Estimates from a network trained on simulations for known or invented materials.

ThPd8 [I4/mmm, tetragonal] by ML-r²SCAN → cohesion energy 4.78 eV/atom
Ca3AsO [Cmcm, orthorhombic] by ML-r2SCAN+rVV10 → cohesion energy 4.42 eV/atom
VNi2P2 [P-3m1, trigonal] by ML-r²SCAN → cohesion energy 4.76 eV/atom
Sr3Ca12Ge [P4/mmm, tetragonal] by ML-r²SCAN → cohesion energy 2.19 eV/atom
Zr3SiP2Se14 [P-4n2] by ML-r2SCAN+rVV10 → cohesion energy 4.15 eV/atom
Ca4LaZn5 [P4/mmm] by ML-r²SCAN → cohesion energy 2.20 eV/atom
C10H16Cl6 [C2/c, monoclinic] by ML-r2SCAN+rVV10 → cohesion energy 4.05 eV/atom
Sr3I5 [P3m1, trigonal] by ML-r2SCAN+rVV10 → cohesion energy 3.44 eV/atom
K2TeBrF5 [P2_1/c, monoclinic] by ML-r²SCAN → cohesion energy 3.50 eV/atom
Ti9C6Bi2 [Cm, monoclinic] by ML-r²SCAN → cohesion energy 6.23 eV/atom
Cd2HgAlSi2As5S [P1, triclinic] by ML-r²SCAN → cohesion energy 3.03 eV/atom
ScVSeTe [R3m] by ML-r²SCAN → cohesion energy 4.51 eV/atom